ML-r2SCAN with HSE06 band edges predicts that a La₃In contact on AlP(001) (remark: this method failed a lab check) has a hole barrier of 2.04 eV.

ML-r2SCAN gives Zn3AlGaS6 in R3m a hole mass (in the ab plane) of 0.79 m_e.

ML-r2SCAN+rVV10 gives RbI3 in Pnma a vibrational free energy (200 K) of -44.5 meV/atom.

ML-r2SCAN predicts that RhPd₉Bi₃Ga₂ in Cmcm has an interband ε2 (5 eV) of 6.58.

ML-r2SCAN predicts that BeLiN in P2₁/c (at 300 K) has a four phonon percent of heat carrying phonons scattering of 6.5.

ML-r2SCAN predicts that Na₂SiC₂ in P-3m1 (at 300 K) has a four phonon percent of heat carrying phonons scattering of 14.5.

ML-r2SCAN gives Pd₂CuSe₂ in Ibam a least unscreened plasma energy over polarisations of 3.12 eV.

ML-r2SCAN gives Al₂Zr₇Mg₃Y₇O₁₃ in P-1 a Debye temperature of the mean phonon frequency of 536 K.

ML-r2SCAN+rVV10 gives MnPb2S4 in Fmmm a vibrational free energy (1000 K) of -441 meV/atom.

ML-r2SCAN+U and HSE06 predicts that Cr₂Zn₂Mg₄S₃O₉ in P3 has a largest harvesting figure of 3.62 GPa.

ML-r2SCAN predicts that SmSbS in Pnma has an interband ε2 (1.5 eV) of 16.8.

ML-r2SCAN+rVV10 gives Cu₃CsSe₂ in P-3m1 a Poisson ratio of 0.303.